# Neural-network predictions for known or invented materials

Calculations on HfGd5C5 (space group P6_3) with ML-r²SCAN yield an E_f of -0.42 eV/atom. With ML-r²SCAN+rVV10, we obtain for Mg2Sn3PbS6 (space group P6_3/mmc) an E_f of -0.85 eV/atom. With ML-r²SCAN, we obtain for the Co3Nb–SiO2 interface (remark: a learned potential made the glass) an unrelaxed W_sep of 1.36 J/m2. Calculations on the (210) face of Be7C2N2 (space group P-4m2) with ML-r²SCAN yield a VBM depth below vacuum of 3.96 eV. Calculations on CuInTe2(110) deposited on CaO2H2(0001) with ML-r²SCAN+rVV10 with HSE06 band edges yield a ΔEv (film relative to the substrate) of 1.33 eV. With ML-r²SCAN and r²SCAN+rVV10, we obtain for Sn2TeS3 (space group P-4) a high-frequency dielectric constant of 6.55. With ML-r²SCAN+rVV10, we obtain for Ga4OsSeO9 (space group Pnma) a K0 of 139 GPa. Calculations on amorphous Nb53Hf34Ta13 oxide with ML-r²SCAN+rVV10 (remark: a learned potential made the glass) yield a Young's modulus of elasticity of 90 GPa. Calculations on the (411) face of Nb7Ga (space group Im-3m) with ML-r²SCAN yield a r²SCAN adsorption energy of O of -2.80 eV. With ML-r²SCAN+rVV10, we obtain for Na2S(111) on an Y2MoO6(110) substrate (remark: this method failed a lab check) a separation work of 0.57 J/m2. With ML-r²SCAN, we obtain for glassy Fe-P-W-Cr (34 at.% P, 9 at.% W and 5 at.% Cr, balance Fe) (remark: a learned potential made the glass; the modulus is about 15% above a fully relaxed glass's) a Young's modulus of elasticity of 156 GPa. With ML-HSE06 with spin–orbit coupling, we obtain for the GaP0.75As0.25/Al0.5In0.5P interface grown on GaAs(001) (remark: this method failed a lab check) a ΔEv (first layer relative to the second layer) of 0.56 eV.